Estimates, from a fitted model

# ML-estimated elastic stiffness constant C12 [GPa]; ML-estimated shear modulus [GPa]
CoCuNi | 134 67
Ca0.9Al6Cd1.5Sn4.5 | 45.4 22.2
SrAs2Se3O12 | 29.4 27.4
Zr2Dy2O7 | 105 92
CuSi4 | 52 56
TiC0.819O0.091 | 113 180
Be2.96Ni0.04P2 | 48.1 70
Ca0.05Pb0.95O1.968 | 101 46.6
YCo2B2N | 145 101
GdNi2B2Ge | 105 75
InBr2.48Cl0.62 | 11.9 7.6
Fe0.36Ir0.64 | 186 151
Ta0.2W0.8 | 197 143
Rb9Y2N5 | 17.3 10.5
Zr0.8Sn0.2Bi12O20 | 28.4 31.1
NiSb1.9O0.1 | 63 45.9